Estimated by a model fitted to DFT

NdCd(110)/TiGa3(112) interface by surrogate r2SCAN+rVV10 → work of separation 2.3 J/m²
Ti2GaN(0001)/Na2PtO2(011) interface by surrogate r2SCAN+rVV10 (remark: this method failed a lab check: work of separation) → work of separation 0.9 J/m²